{"compound": "V2PtGe", "space_group": "Ama2, no. 40", "method": "ML-DFT (r2SCAN)", "remark": "probably metallic, and in good metals electrons carry most of the heat", "minimum lattice thermal conductivity κ_min [W/m·K]": 1.0}